Values estimated by a neural network for possibly hypothetical materials:

When glassy Ni₃₅B₅₂H₁₃ (at.%, 2.305 g/cc) is calculated with ML-r2SCAN+rVV10 (remark: a learned potential made the glass), the modulus of elasticity is 218 GPa.

When glassy HfO₂–Ta₂O₅–SrO (55.9 mol% HfO₂, 24.2 mol% Ta₂O₅, 19.9 mol% SrO) is calculated with ML-r2SCAN with HSE06's shift (remark: a learned potential made the glass; this method failed a lab check), the predicted optical band gap E_g from the Tauc plot is 5.00 eV.

We ran ML-r2SCAN+rVV10 on 2L-Zn₃In₂S₆ (remark: this method failed a lab check) and found that its W_sep is 0.501 J/m^2.

We ran ML-r2SCAN+rVV10 with HSE06 band edges on S on As's site in Y3AsS3 (I4132) (in the growth that favours it most) (remark: further charges may be stable) and found that its defect formation energy with E_F halfway between the VBM and CBM is -0.72 eV.

We ran ML-r2SCAN+rVV10 with HSE06 band edges on monolayer Bi2Te3 on TiS2 (remark: this method failed a lab check) and found that its E_c − E_F at the interface is 0.45 eV.

We ran ML-DFT (r2SCAN) on amorphous SiO2/HfO2 with an oxide layer of 75% Cs and 25% Sn (remark: a learned potential made the glass; this method failed a lab check; the HfO2 is largely crystalline) and found that its threshold voltage shift ΔV_th is -1.749 V.

When SrAl₆Mo₃O₁₆ (P6₂22) is calculated with ML-DFT (r2SCAN), the bulk elastic modulus is 185 GPa.

We ran ML-r2SCAN with HSE06 band edges on a chromium substitutional on zinc in Zn₂VN₃ (Cmc2₁) (remark: further charges may be stable) and found that its trap level E_t − E_v (+/0) is 2.06 eV.